# A fitted model's guesses for possibly hypothetical materials (not simulated directly)

compound, space group, system, theory, remark, result
BaSrY2S5, "Pnma, no. 62", at 300 K, ML-r2SCAN, -, median free path (heat carriers) 29.0 nm
W3MoO6S2, P3m1, -, ML-r2SCAN+rVV10 and r2SCAN, -, electron polaron binding 28 meV
YAgSi, "P-62m, no. 189", -, ML-r2SCAN, -, reflectance (633 nm) 46.5 %
NiCuAs2S2, "P21, no. 4", -, ML-r2SCAN, -, largest atomic moment 0.66 μB
ScCrAsO6, "P42nm, no. 102", -, ML-r2SCAN+U, -, gap slope with pressure 12 meV/GPa
C6H12Cl2CuP4O4, "P-1, no. 2", -, ML-r2SCAN+rVV10, -, hole density of states mass 10.1 m_e
Cu2GeRu3Rh3W3, "P3m1, no. 156", -, ML-r2SCAN, -, plasmonic quality −ε1/ε2 at 633 nm 0.00
YSbS3, R-3, -, ML-r2SCAN shifted to the HSE06 gap, -, birefringence at 589 nm 0.202
CsVTa2O7, P21/c, -, ML-r2SCAN+U, -, elastic constant (C33) 178 GPa
Cr4FeAg3Sb2Se12, P-1, -, ML-r2SCAN, -, vibrational free energy (50 K) 25.9 meV/atom
Ni2Ge, Pnma, -, ML-r2SCAN, -, density 9.07 g/cm³
K2HgCl, "Cmcm, no. 63", -, ML-HSE06, -, estimated band gap with spin-orbit coupling 0.02 eV
a-Cu0.52Ti0.33La0.15, -, -, ML-r2SCAN, a learned potential made the glass, mean coordination 11.8
C14H24AuKN2O6S2, "P-1, no. 2", -, ML-r2SCAN+rVV10, -, hole density of states mass 10.1 m_e
Ag8P, "I4/mmm, no. 139", -, ML-r2SCAN, -, daylight through a 10 nm film 30.1 %
MnGaFe7Ni7Pt36, P4/mmm, -, ML-r2SCAN, -, least unscreened plasma energy over polarisations 4.05 eV
Al2SnBr8, "C2/m, no. 12", -, ML-r2SCAN+rVV10, -, cohesive energy 3.18 eV/atom
NaKCdO2, "I4mm, no. 107", -, ML-r2SCAN shifted to the HSE06 gap, -, birefringence at long wavelengths 0.217
"melt-quenched amorphous hafnium boron lanthanum oxynitride (B/(Hf+B+La) = 0.44, La/(Hf+B+La) = 0.09, N/(N+O) = 0.45)", -, -, ML-r2SCAN+rVV10, a learned potential made the glass, mean bond length 2.005 Å
In2FeMo2RuN6, "P42/nnm, no. 134", -, ML-r2SCAN, -, lead of parallel spins over the best other order -60 meV per magnetic atom
La2RhGa3, "Fmmm, no. 69", -, ML-r2SCAN, -, absorption of a small sphere in water (400 to 700 nm) 19.3 μm²/μm³
Cd2MnSn2O8, "C2/m, no. 12", -, ML-r2SCAN+U, -, largest spin moment within a sphere 2.64 μB
ruthenium aluminide (100)/lithium niobite (0001) contact, -, -, ML-r2SCAN+rVV10 with HSE06 band edges, this method failed a lab check, hole barrier 0.55 eV
CaMgMn2Sn2O8, "P63/mmc, no. 194", Mn on the Ca site (Mn_{Ca}), ML-HSE06, further charges may be stable, transition level below conduction band (+1/0) 1.87 eV
RbInMo2O8, "P-3m1, no. 164", -, ML-r2SCAN, -, distance to the next conduction band 0.03 eV
AlInSnPt4Rh, "C2/m, no. 12", -, ML-r2SCAN, -, Poisson ratio 0.347
Sc2InAl2, "Cmmm, no. 65", -, ML-r2SCAN, -, resistivity times mean free path 17.9 ×10⁻¹⁶ Ω m²
CaSO3, P21/c, at 300 K, ML-r2SCAN, -, isochoric heat capacity 2.25 MJ/(m³ K)
Th2O(AsO4)2, "Cmce, no. 64", at 300 K, ML-r2SCAN, -, median speed (heat carriers) 2.33 km/s
HfTa2Mn3, "Cmmm, no. 65", -, ML-r2SCAN, -, size of the spin polarisation at Fermi level 40.8 %
Be(0001) on Nb2O5(111) (B-type pentoxide structure), -, -, ML-r2SCAN+rVV10, this method failed a lab check, work of adhesion (at most twice the metal's surface energy) 1.02 J/m²
Zn5AlP, P4/mmm, -, ML-r2SCAN, -, Young's modulus 64 GPa